Estimated by a model fitted to DFT

{"formula": "hexagonal NbN(10-10) grown on rhombohedral Ba2BiSbO6(11-20)", "xc": "estimated r2SCAN+rVV10", "remark": "this method failed a lab check: work of separation", "work of separation [J m⁻²]": 1}
{"formula": "Immm Nb3B4(001) on P63/mmc MnAs(10-10)", "xc": "estimated r2SCAN+rVV10", "work of separation [J m⁻²]": 2.78}
{"formula": "bcc Na(110) grown on cubic Mg2Ge(110)", "xc": "estimated r2SCAN+rVV10", "remark": "this method failed a lab check: work of separation", "work of separation [J m⁻²]": 0.77}
{"formula": "chalcopyrite MgGeAs2(110) grown on cubic KZnF3(110)", "xc": "estimated r2SCAN+rVV10", "work of separation [J m⁻²]": 0.98}
{"formula": "rhombohedral Ni3S2(10-11) grown on cubic Ir3Ge7(100)", "xc": "estimated r2SCAN+rVV10", "work of separation [J m⁻²]": 1.55}
{"formula": "tetragonal Sn(100) grown on cubic NaBr(110)", "xc": "estimated r2SCAN+rVV10", "remark": "this method failed a lab check: work of separation", "work of separation [J m⁻²]": 0.3}
{"formula": "R-3m SrSn2As2(0001) on Cmcm YSi(001)", "xc": "estimated r2SCAN+rVV10", "work of separation [J m⁻²]": 0.82}
{"formula": "marcasite-type NiSb2(010) grown on C49 ZrSi2(010)", "xc": "estimated r2SCAN+rVV10", "work of separation [J m⁻²]": 2.14}
{"formula": "body-centered tetragonal In(110) grown on tetragonal TeO2(101)", "xc": "estimated r2SCAN+rVV10", "remark": "this method failed a lab check: work of separation", "work of separation [J m⁻²]": 0.67}
{"formula": "F-43m GaP(100) on I4/mmm Cs2HgO2(001)", "xc": "estimated r2SCAN+rVV10", "work of separation [J m⁻²]": 0.38}
{"formula": "P4/nmm NdOCl(001) on Fm-3m KI(100)", "xc": "estimated r2SCAN+rVV10", "work of separation [J m⁻²]": 0.17}
{"formula": "fcc Pt(100) grown on rhombohedral Bi2Se3(0001)", "xc": "estimated r2SCAN+rVV10", "remark": "this method failed a lab check: work of separation", "work of separation [J m⁻²]": 1.53}
{"formula": "cubic GaP(100) grown on PbFCl-type CaHBr(001)", "xc": "estimated r2SCAN+rVV10", "work of separation [J m⁻²]": 0.34}
{"formula": "hexagonal Ta5N6(0001) grown on cubic LaRu2(111)", "xc": "estimated r2SCAN+rVV10", "work of separation [J m⁻²]": 3.94}
{"formula": "trigonal V6C5(0001) grown on cubic GaSb(111)A", "xc": "estimated r2SCAN+rVV10", "remark": "this method failed a lab check: work of separation", "work of separation [J m⁻²]": 1.85}
{"formula": "orthorhombic YSi(111) grown on cubic CdS(110)", "xc": "estimated r2SCAN+rVV10", "remark": "this method failed a lab check: work of separation", "work of separation [J m⁻²]": 1.21}